Rough figures, taken from calculations and perturbed at random

Crystal & Symmetry & System & Functional & Result \\
\hline
AlN & - & defect pair of beryllium substituting for aluminum and gallium substituting for aluminum & approximate hybrid DFT (HSE06) & binding energy Eb (energy released on pairing) for EF at the VBM 0.32 eV \\
wurtzite GaN & P63mc & Fe on Ga's site next to Mg on Ga's site & approximate hybrid DFT (HSE06) & (0/-1) level relative to the valence band maximum 0.33 eV \\